Crystal & Space group & System & Functional & Remark & (-1/0) acceptor level above the valence band [eV] \\
\hline
Cu2CdSiPoS6 & Pc & Co substituting for Cd & ML-DD-RSH-CAM & further charges may be stable & 1.9 \\
Rb4SiMo4O16 & C2/c & Rb on the Si site & ML-r2SCAN with HSE06 band edges & further charges may be stable & 2.4 \\
Al2BaSe4 & I-4 & Li substituting for Ba & ML-r2SCAN+rVV10 with HSE06 band edges & further charges may be stable & 0.7 \\
SrCuSi2P3 & P21/m & Cu vacancy & ML-HSE06 & further charges may be stable & 0.0 \\
ZnYPO & R-3m & Li substituting for Zn & ML-DD-RSH-CAM & further charges may be stable & 0.0 \\
Cd2MgSe3 & Cc & Li substituting for Mg & ML-r2SCAN with HSE06 band edges & further charges may be stable & 0.4 \\
silver metagermanate (Ag2GeO3) & P212121 & Ga substituting for Ge & ML-HSE06 & further charges may be stable & 0.4 \\
Ba2SiSe4 & P21/m & P substituting for Se & ML-r2SCAN+rVV10 with HSE06 band edges & further charges may be stable & 1.2 \\
YSi2Te3Se & Pmn21 & Si vacancy & ML-HSE06 & further charges may be stable & 0.6 \\
gallium(II) sulfide (GaS) & P63/mmc & N substituting for S & ML-r2SCAN+rVV10 with HSE06 band edges & further charges may be stable & 0.6 \\
KInNb2B4O12 & Pc & Si on B's site & ML-HSE06 & further charges may be stable & 3.0 \\
Ga7AlO12 & P-1 & Mg on Al's site & ML-DD-RSH-CAM & further charges may be stable & 1.9 \\